About these data: all values are estimated by a machine-learned model of the named method and are neither calculated nor measured. Some random noise has been added.

For the segregation energy per dopant atom of the Te_Si substitutional defect in the interfacial region of Hf5Ge3/Si(001) (remark: an idealized interface), ML-predicted r2SCAN yields -1.9 eV.
Going by ML-predicted r2SCAN, the dopant segregation energy for an interstitial H atom in the interfacial region of Cr/Si(001) (remark: an idealized interface) should be about -1.9 eV.
The predicted bulk-to-interface segregation energy for a substitutional S atom at the junction of TaRh3 and Si(110) (remark: an idealized interface), using ML-predicted r2SCAN, is -2.6 eV.
Next is Bi substituting for Si at the plane of contact between ZrVSi (relaxed from COD 9008332) and Si(001) (remark: an idealized interface), where ML-predicted r2SCAN puts the dopant segregation energy at -0.6 eV.
The value we adopt for the ML-predicted r2SCAN interface segregation energy (lowest-energy interface site minus semiconductor bulk site) of a single Ag interstitial at the interface of Zr3Ga2 on Si(001) (remark: an idealized interface) is -0.7 eV.
With ML-predicted r2SCAN, the segregation energy per dopant atom for the Yb/SiGe(001) interface with an extra Zr atom between lattice sites (remark: an idealized interface) is about -1.2 eV.
Density functional theory with ML-predicted r2SCAN puts the interfacial segregation energy for interstitial F placed at the RhSi (FeSi type)-on-SiGe(001) interface (remark: an idealized interface) at about -0.69 eV.
Result for As on a host lattice site sitting between the TiSe film and the Si(001) surface (remark: an idealized interface), ML-predicted r2SCAN level, best-site segregation energy: -1.5 eV.
Within the ML-predicted r2SCAN approximation, the segregation energy per dopant atom for substitutional Se on the Si site at the buried interface of Sc3Si5-covered SiGe(110) (remark: an idealized interface) takes the value -3.6 eV.
Our ML-predicted r2SCAN estimate of the segregation energy (negative when the best interface site is more stable than a site inside the semiconductor) for substitutional Al on the Si site at the interface of SiGe(001) with an overlayer of Au (remark: an idealized interface) is -0.71 eV.
The ML-predicted r2SCAN segregation energy (negative when the best interface site is more stable than a site inside the semiconductor) for a single Mo interstitial at the SrSi/SiGe(110) interface (remark: an idealized interface) is -1.58 eV.
If ML-predicted r2SCAN is used for the Al_i defect at the Hf5Ge3 (Mn5Si3 type)/Si(110) interface (remark: an idealized interface), the resulting interface segregation energy (referenced to the dopant inside the semiconductor, negative if the best interface site attracts it) is -3.3 eV.
Property: best-site segregation energy; system: Zn at a site normally held by Si at the plane of contact between Nb3Sn and Si(001) (remark: an idealized interface); ML-predicted r2SCAN value: about -2.3 eV.
For the dopant segregation energy (positive if the dopant prefers the semiconductor interior to every interface site) of an extra Sc atom between lattice sites where VSi2 (CrSi2 type) meets Ge(111) (remark: an idealized interface), ML-predicted r2SCAN yields about -2.0 eV.
